Actually the ML-estimated shear modulus of Mo₃MgC is 90 GPa.